Machine-learning estimates, not calculations

ML-predicted r²SCAN+rVV10 predicts that NbB (001) (Cmcm) deposited on TiSi2 (010) (Fddd) has an ideal work of separation of 3.99 J/m².

ML-predicted r²SCAN+rVV10 gives ThGe (100) (Fm-3m) deposited on Pt (100) (Fm-3m) an ideal work of separation of 4.33 J/m².

ML-predicted r²SCAN+rVV10 gives Cmcm CrB(010) on P-421m BaS3(100) (remark: this method failed a lab check: work of separation) an ideal work of separation of 2.76 J/m².

ML-predicted r²SCAN+rVV10 gives Pm-3m LuPd(111) on Pm-3m NbO(100) an ideal work of separation of 3 J/m².

ML-predicted r²SCAN+rVV10 predicts that Fm-3m Yb(100) on Cmcm HfGe2(021) has an ideal work of separation of 2.27 J/m².

ML-predicted r²SCAN+rVV10 predicts that NbIr3 (110) (Pm-3m) deposited on ThNi2 (10-11) (P6/mmm) has an ideal work of separation of 4.86 J/m².

ML-predicted r²SCAN+rVV10 gives Cmcm HfGe2(010) on Pm-3n W(110) an ideal work of separation of 4.29 J/m².

ML-predicted r²SCAN+rVV10 gives V8N (110) (P4_2/mnm) deposited on CuBr (110) (F-43m) (remark: this method failed a lab check: work of separation) an ideal work of separation of 2.24 J/m².

ML-predicted r²SCAN+rVV10 predicts that R-3m NaInSe2(10-14) on P4/nmm SrHCl(001) has an ideal work of separation of 0.6 J/m².

ML-predicted r²SCAN+rVV10 predicts that P63/mmc SrCuAs(10-12) on Fm-3m Xe(100) has an ideal work of separation of 0.19 J/m².

ML-predicted r²SCAN+rVV10 predicts that TiC (100) (Fm-3m) deposited on CaH2 (001) (Pnma) (remark: this method failed a lab check: work of separation) has an ideal work of separation of 1.02 J/m².

ML-predicted r²SCAN+rVV10 gives YB6 (111) (Pm-3m) deposited on Ba3Nb2O8 (0001) (R-3m) (remark: this method failed a lab check: work of separation) an ideal work of separation of 1.08 J/m².

ML-predicted r²SCAN+rVV10 predicts that Y2C (10-14) (R-3m) deposited on MgTe2 (100) (Pa-3) (remark: this method failed a lab check: work of separation) has an ideal work of separation of 2.1 J/m².

ML-predicted r²SCAN+rVV10 gives Ba2ZnBi2 (010) (Ibam) deposited on Ca2PI (0001) (R-3m) an ideal work of separation of 0.27 J/m².

ML-predicted r²SCAN+rVV10 predicts that PbS (110) (Fm-3m) deposited on Tb2O2Te (103) (I4/mmm) has an ideal work of separation of 0.59 J/m².

ML-predicted r²SCAN+rVV10 predicts that MgGeP2 (110) (I-42d) deposited on LaSeF (10-12) (P6_3/mmc) has an ideal work of separation of 1.02 J/m².

ML-predicted r²SCAN+rVV10 gives Pnma Cr3C(011) on Pnma Ni3B(011) an ideal work of separation of 6.31 J/m².

ML-predicted r²SCAN+rVV10 gives Cd (0001) (P6_3/mmc) deposited on KLaTe2 (0001) (R-3m) (remark: this method failed a lab check: work of separation) an ideal work of separation of 0.24 J/m².

ML-predicted r²SCAN+rVV10 gives TiSi2 (001) (Cmcm) deposited on Fe2B (101) (I4/mcm) an ideal work of separation of 3.71 J/m².

ML-predicted r²SCAN+rVV10 gives NdRhO3 (100) (Pnma) deposited on Ba2NF (0001) (R-3m) an ideal work of separation of 1.59 J/m².

ML-predicted r²SCAN+rVV10 gives a film of Ag (001) on Al-terminated 211 MAX-type Ta2AlC (0001) (remark: this method has passed no lab check, and failed one on pairs that react) an ideal work of separation of 2.68 J/m².

ML-predicted r²SCAN+rVV10 gives P6/mmm YCo5(10-10) on P42/mnm GeO2(100) (remark: this method failed a lab check: work of separation) an ideal work of separation of 2.18 J/m².

ML-predicted r²SCAN+rVV10 gives Ta2AlC (0001) (P6_3/mmc) deposited on YSe (100) (Fm-3m) an ideal work of separation of 2.17 J/m².

ML-predicted r²SCAN+rVV10 predicts that RbLaSe2 (10-14) (R-3m) deposited on AlP (110) (F-43m) has an ideal work of separation of 0.46 J/m².